Surrogate-model predictions

Within ML-estimated r2SCAN+rVV10, SrTiO3 (100) grown on LiOH (001) is found to have a work of separation of 0.73 J m⁻².